These calculated values have been blurred a little, so none is exact.

The approximate HSE06 + SOC prediction for the band offset CBM(In0.8125Al0.1875As0.3125P0.6875) − CBM(In0.375Al0.25Ga0.375As) of the In0.375Al0.25Ga0.375As/In0.8125Al0.1875As0.3125P0.6875 heterojunction (substrate: In0.4375Ga0.5625As(110)) is 0.16 eV.
The value we adopt for the approximate HSE06 + SOC band offset CBM(Cd0.0625Zn0.9375O) − CBM(Mg0.125Cd0.125Zn0.75O) of the Mg0.125Cd0.125Zn0.75O/Cd0.0625Zn0.9375O heterojunction (substrate: In0.1875Al0.8125N(0001)) is 0.1 eV.
As for the GaAs/AlAs0.75P0.25 heterojunction (substrate: GaAs(001)), the band offset CBM(AlAs0.75P0.25) − CBM(GaAs) with approximate HSE06 + SOC comes out at 0.16 eV.
According to approximate HSE06 + SOC, the band offset CBM(Al0.375Ga0.625Sb) − CBM(GaAs0.0625Sb0.9375) for the GaAs0.0625Sb0.9375/Al0.375Ga0.625Sb heterojunction (substrate: Al0.375Ga0.625Sb(001)) equals 0.57 eV.
For the GaAs/In0.1875Ga0.8125As0.75P0.25 heterojunction (substrate: GaAs(001)), the band offset CBM(In0.1875Ga0.8125As0.75P0.25) − CBM(GaAs) at the approximate HSE06 + SOC level of theory is 0.11 eV.
Approximate dielectric-dependent hybrid + SOC predicts the band offset CBM(BaSnO3) − CBM(SrZrO3) for the SrZrO3/BaSnO3 heterojunction (substrate: BaSnO3(001)) (remark: this method failed a lab check: barrier for electrons) to be -2.64 eV.
For the In0.5Ga0.5As/In0.9375Al0.0625P heterojunction (substrate: InP(001)), the band offset CBM(In0.9375Al0.0625P) − CBM(In0.5Ga0.5As) expected from approximate HSE06 + SOC is -0.01 eV.
Going by approximate HSE06 + SOC, the band offset CBM(In0.125Ga0.875Sb) − CBM(InAs0.75Sb0.25) for InAs0.75Sb0.25/In0.125Ga0.875Sb on InAs(001) should be 0.87 eV.
For a system consisting of the Al0.125Ga0.875As0.5625P0.4375/In0.625Ga0.375As0.25P0.75 heterojunction (substrate: GaAs(001)), the approximate HSE06 + SOC band offset CBM(In0.625Ga0.375As0.25P0.75) − CBM(Al0.125Ga0.875As0.5625P0.4375) is -0.41 eV.
The band offset CBM(In0.1875Al0.0625Ga0.75N) − CBM(In0.125Al0.1875Ga0.6875N) for the In0.125Al0.1875Ga0.6875N/In0.1875Al0.0625Ga0.75N heterojunction (substrate: ZnO(0001)), according to approximate HSE06 + SOC, is -0.29 eV.
